Output of a DFT surrogate for materials that may not exist (not first-principles results).

Task: estimate the ML-DFT (r2SCAN) result for FeCoZrAl (F-43m).
Answer: figure of merit ρ_0λ 32.2 ×10⁻¹⁶ Ω m²